Machine-learning estimates, not calculations

compound  theory  remark  interfacial work of separation [J/m2]
orthorhombic ZnSb(010) on a cubic Ge(100) substrate  surrogate r2SCAN+rVV10  -  1.1
pyrochlore Bi2Ir2O7(111) on a cubic Cs2PtCl6(111) substrate  surrogate r2SCAN+rVV10  this method failed a lab check: work of separation  0.86
cubic BaF2(110) on a trigonal Nd2O2S(0001) substrate  surrogate r2SCAN+rVV10  -  0.62
I4/mcm Zr2Ni(101) on Pm-3m TbHg(100)  surrogate r2SCAN+rVV10  -  2.98
cubic CoAl(110) on a perovskite Ti3AlN(110) substrate  surrogate r2SCAN+rVV10  -  4.32
F-43m CdS(110) on I-42d CdSiAs2(101)  surrogate r2SCAN+rVV10  -  0.61
cubic YIr2(111) on a hexagonal TaSi2(10-10) substrate  surrogate r2SCAN+rVV10  -  4.24
cubic CsPbBr3(100) on a cubic InAs(100) substrate  surrogate r2SCAN+rVV10  -  0.69
cubic NbO(100) on a rhombohedral Ni3S2(10-11) substrate  surrogate r2SCAN+rVV10  -  2.87
cubic Ir3Ge7(100) on a NaCl-type LiH(100) substrate  surrogate r2SCAN+rVV10  this method failed a lab check: work of separation  1
Ta(110) on MgF2(100) (rutile structure)  surrogate r2SCAN+rVV10  this method failed a lab check: a work of adhesion's change between two substrates  0.72
cubic ScSe(100) on a face-centered cubic Pd(110) substrate  surrogate r2SCAN+rVV10  -  3.34